# Predictions of a model fitted to DFT for known or invented materials

ZnAlAsSe (space group R3m), Al vacancy; ML-r2SCAN+rVV10 with HSE06 band edges (remark: further charges may be stable); (0/+) donor level above the valence band: 0.71 eV
BaLuGa$_2$Si (space group No. 44); ML-r²SCAN; predicted VBM–CBM gap: 0.00 eV
BaGdZn$_2$FeGe$_4$ (space group No. 164); ML-r²SCAN; B$_0$: 68 GPa
non-crystalline Si$_{0.48}$Al$_{0.47}$Mg$_{0.05}$O$_{1.715}$; ML-r2SCAN+rVV10 (remark: a learned potential made the glass); E: 94 GPa
a-HfSiO$_4$–crystalline Ni$_3$Si interface; ML-r²SCAN (remark: a learned potential made the glass); work of separation W$_{sep}$ without relaxation: 0.84 J/m^2
film of PbTiO$_3$ (100) (P4mm) on LaSF (001) (P4/nmm); ML-r2SCAN+rVV10 (remark: this method failed a lab check); separation work: 0.98 J/m^2
AgCrAl2 (space group P4/mmm); ML-r²SCAN; B$_0$: 102 GPa
In4Tc3Mo12As14 (space group Cc); ML-r2SCAN+rVV10; Drude plasma frequency: 1.12 eV